Machine-learning estimates, not calculations

surrogate r2SCAN predicts that interstitial helium diffusion in CdTe (F-43m) (zinc-blende, charge 0) has a rate-limiting migration barrier of 0.55 eV.